Machine-learning estimates, not calculations

The S_C-Sb_Si complex in 4H-SiC was studied in ML-predicted HSE06, where its fixed-charge binding energy for S_C(+1) + Sb_Si(+1) → S_C–Sb_Si(+2) equals -0.42 eV. Within ML-estimated HSE06, Ca on Si's site next to a vacancy of Si in alpha-quartz SiO2 is found to have an equilibrium binding energy at the valence band's top of 4.36 eV. Lu on Ga's site next to Mo on Ga's site in wurtzite GaN was studied in estimated HSE06 (remark: shallow levels aren't counted), where its +2/+1 level relative to the VBM equals 1.52 eV. Within ML-HSE06, the nearest-neighbour configuration of interstitial Cr and P substituting for Si in c-Si is found to have an energy gain upon P_Si(+1) + Cr_i(+1) → P_Si–Cr_i(+2) of -0.44 eV. Within ML-predicted HSE06, a vacancy of O next to interstitial Mn in baddeleyite-type HfO2 (remark: shallow levels aren't counted) is found to have a location of ε(+3/+2) above the valence band edge of 2.77 eV.